Estimates for ideal, clean interfaces

1. cubic Ta₃Al₂C(100) grown on cubic platinum(110): estimated r2SCAN+rVV10 ideal work of separation (W_sep) 6 J/m²
2. copper(111)/molybdenum monoboride (110): estimated r2SCAN+rVV10 (remark: this method has passed no lab check, and failed one on pairs that react) separation work 3.5 J/m²
3. P63/mmc Ti2GaC(0001) on Fm-3m K2S(111): estimated r2SCAN+rVV10 (remark: this method failed a lab check: work of separation) ideal work of separation (W_sep) 0.4 J/m²
4. Pmmn Ag3Sn(021) on P63mc AlN(10-10): estimated r2SCAN+rVV10 (remark: this method failed a lab check: work of separation) ideal work of separation (W_sep) 1.7 J/m²
5. cubic TbZn(110) grown on cubic LaMg(110): estimated r2SCAN+rVV10 ideal work of separation (W_sep) 1.9 J/m²
6. nickel(001)/diniobium carbide (0001): estimated r2SCAN+rVV10 (remark: this method has passed no lab check, and failed one on pairs that react) separation work 5.3 J/m²
7. orthorhombic tantalum monoboride (010) grown on rhombohedral RbLuO₂(101̄4): estimated r2SCAN+rVV10 (remark: this method failed a lab check: work of separation) ideal work of separation (W_sep) 1.7 J/m²
8. tetragonal PdHg(101) grown on monoclinic CuAl(101̄): estimated r2SCAN+rVV10 ideal work of separation (W_sep) 2.5 J/m²
9. cubic aluminum antimonide (100) grown on rhombohedral CaGa₂As₂(112̄0): estimated r2SCAN+rVV10 ideal work of separation (W_sep) 1 J/m²
10. hexagonal Ta₂AlC(0001) grown on cubic MgAg(110): estimated r2SCAN+rVV10 ideal work of separation (W_sep) 3.4 J/m²
11. monoclinic lanthanum tantalate (100) grown on cubic beryllium telluride (110): estimated r2SCAN+rVV10 ideal work of separation (W_sep) 1.1 J/m²
12. rhombohedral thallium(I) oxide (0001) grown on 6H silicon carbide (0001)B: estimated r2SCAN+rVV10 ideal work of separation (W_sep) 1.2 J/m²